Hf5Ge6Ga (Immm, #71) was studied in ML-DFT (r2SCAN), where its ω_p equals 3.59 eV. Zr30.8Mg3.8O65.4 glass was studied in ML-r2SCAN+rVV10 (remark: a learned potential made the glass), where its mass density ρ_m equals 5.34 g/cm³. Si–Mg–Sr–O–N glass (18.4 at.% Si, 14 at.% Mg, 11.4 at.% Sr, 44.4 at.% O and 11.8 at.% N) was studied in ML-DFT (r2SCAN) (remark: a learned potential made the glass), where its predicted bandgap energy with band tails included equals 3.10 eV. A neutral N vacancy in Mg16GaRb15N32 (P1) (N-rich) was studied in ML-DFT (r2SCAN), where its E_f equals 0.00 eV. GaTeS glass (atomic ratio Ga:Te:S = 17:17:66) was studied in ML-hybrid DFT (HSE06) (remark: a learned potential made the glass), where its predicted gap without tail states equals 1.63 eV. bilayer Pt(BrF)2 was studied in ML-r2SCAN+rVV10 (remark: this method failed a lab check), where its work of separation equals 0.243 J m-2. the (100) CaAg2SnS4 surface (I222, #23) was studied in an ML model of the study of adsorption in HSE06+D4 (starting from r2SCAN's structures), where its HSE06+D4 adsorption energy of hydrogen equals 0.64 eV. Within ML-DFT (r2SCAN), a neutral vacancy on the Fe sublattice in CuFe2F8 (P2_1/c, #14) (Fe-rich chemical potentials) is found to have an E_f of 9.67 eV. Within ML-DFT (r2SCAN), ZrRu2/BeTe(001) is found to have a specific interfacial energy of 0.63 J m-2. Within ML-r2SCAN+rVV10, AcInTe2 (Cmcm, #63) is found to have an average LTC at 300 K excluding isotope scattering, from r2SCAN Boltzmann transport calculations of 1.90 W/mK. The (10-12) surface of LaCoSb (P63/mmc) was studied in ML-RPBE, where its N adsorption energy (RPBE) equals -0.81 eV. Within ML-hybrid DFT (HSE06), a S antisite on the Zn site in NiZn3S4 (I-42m, #121) (remark: further charges may be stable) is found to have an acceptor level (0/-) above E_v of 1.46 eV. LaGeSb glass (atomic ratio La:Ge:Sb = 44:24:32) was studied in ML-r2SCAN+rVV10 (remark: a learned potential made the glass), where its modulus of elasticity equals 48.6 GPa. Li2Pb(OH)6 (R-3, #148) was studied in ML-DFT (r2SCAN), where its conduction-band effective mass equals 0.57 m0. tetragonal K2PdCl4(001) deposited on cubic Si(100) was studied in ML-r2SCAN+rVV10 with HSE06 band edges, where its band offset VBM(K2PdCl4) − VBM(Si) equals -1.25 eV. A neutral vacancy on the O sublattice in CdSrTi2O6 (P4/mmm, #123) (O-rich chemical potentials) was studied in ML-DFT (r2SCAN), where its E_f equals 4.17 eV. Sr9Ca3MnMo3N15 (P-1) was studied in ML-DFT (r2SCAN), where its conduction-band effective mass equals 4.2 m0. Within ML-hybrid DFT (HSE06), GaSbTeS glass (atomic ratio Ga:Sb:Te:S = 24:9:33:34) (remark: a learned potential made the glass) is found to have a predicted gap without tail states of 1.70 eV. KSr2Ca2As3 (I4cm) was studied in ML-r2SCAN+rVV10, where its formation enthalpy equals -1.18 eV per atom. Within ML-r2SCAN+rVV10, C:H glass (76 at.% C and 24 at.% H, mass density 2.653 g cm⁻³) (remark: a learned potential made the glass) is found to have a modulus of elasticity of 482 GPa. the (100) K2SnSe3 surface (P-1, #2) was studied in ML-DFT (r2SCAN), where its ionization potential (IP) equals 4.97 eV. CuBeCoO3 (R3m) was studied in ML-hybrid DFT (HSE06), where its ion-clamped dielectric constant equals 5.31. Within ML-DFT (r2SCAN), LiNbIrIn (F-43m, #216) is found to have a conduction-band effective mass of 0.40 m0. Within ML-DFT (r2SCAN), Mn2Zr3O8 (C2/m) is found to have an average LTC at 300 K excluding isotope scattering, from r2SCAN Boltzmann transport calculations of 4.9 W/mK.